# ML estimates for real and hypothetical materials (not calculations)

We ran ML-r2SCAN+rVV10 on bilayer TaFeTe3 (remark: this method failed a lab check) and found that its ideal work of separation is 0.33 J m⁻². We ran ML-r2SCAN+rVV10 on a bilayer of ErHCl (remark: this method failed a lab check) and found that its ideal work of separation is 0.24 J m⁻².